ML estimates for known or invented materials (not simulated directly):

Calculations on a CsTmCdSe3(101) slab [Cmcm, No. 63] with ML-DFT (r2SCAN) yield a surface energy per unit area of 0.36 J m-2.